# Machine-learning estimates for materials that may not exist

Crystal  Symmetry  Method  Phonon-limited resistivity at 300 K [μΩ cm]
hexagonal strontium gold nitride (SrAu4N3)  P-6m2  ML-r2SCAN  42.4
rhombohedral U4Y3Pm3La2P12  R-3m  ML-r2SCAN  42.9
Ba2Co3Ga5  Ibam  ML-r2SCAN  113
tetragonal Ac3Ca3Si4Ge8  P4/mmm  ML-r2SCAN  66
rhombohedral Ba4Zn3 intermetallic  R-3m  ML-r2SCAN  95
LuHf3B4Ge3Si  P-6m2  ML-r2SCAN  19.6
monoclinic Co5Ni2 intermetallic  C2/m  ML-r2SCAN  2.73
cubic PdGa intermetallic  Pm-3m  ML-r2SCAN  14.3
cubic PtSbS  P2_13  ML-PBEsol+SOC  74
tetragonal MnFe3Ni6 intermetallic  P4/mmm  ML-r2SCAN  3.78
cubic vanadium iron nitride (V4Fe2N)  Fd-3m  ML-PBEsol+SOC  116
tetragonal Al3Pt15Rh4 intermetallic  I4/mcm  ML-PBEsol  40.0
tetragonal dysprosium zirconium titanium germanide (Dy2ZrTi2Ge9)  P4/mbm  ML-r2SCAN  42.6
monoclinic copper arsenide (CuAs)  C2/m  ML-r2SCAN  22.9
monoclinic La6Sb5S  C2/m  ML-r2SCAN  33.5
rhombohedral strontium subnitride  R-3m  ML-PBEsol  11.9
tetragonal W3V intermetallic  P4/mmm  ML-PBEsol+SOC  5.8
tetragonal iron oxide (Fe2O)  I4_1/amd  ML-r2SCAN  48
orthorhombic iron nickel boride (Fe2NiB2)  Immm  ML-r2SCAN  19.5
orthorhombic AlRe2B4Mo9  Immm  ML-PBEsol  36.6
monoclinic Ba2Au6ZnBi intermetallic  C2/m  ML-r2SCAN  65
Hf7V6Cr3Fe2Co2  Pm  ML-PBEsol  93
Ag3Hg  Pm-3n  ML-PBEsol+SOC  8.0
La6Al2B  R3m  ML-PBEsol  286
orthorhombic SrIrIn3Ga intermetallic  Pmma  ML-r2SCAN  28.3
Sr2Au7Al3  P2/m  ML-r2SCAN  27.1
monoclinic zirconium iron platinum nitride (Zr23Fe21Pt8N19)  P2/c  ML-PBEsol+SOC  91
orthorhombic U2GeSiH2  Amm2  ML-r2SCAN  69
tetragonal manganese tantalum nitride (MnTa2N)  P4/nmm  ML-r2SCAN  37.1
orthorhombic BaPdSn intermetallic  Pbam  ML-PBEsol+SOC  74
RhAuBi4  C2/m  ML-PBEsol+SOC  42.5
tetragonal aluminum boride (AlB)  I4_1/amd  ML-r2SCAN  4.9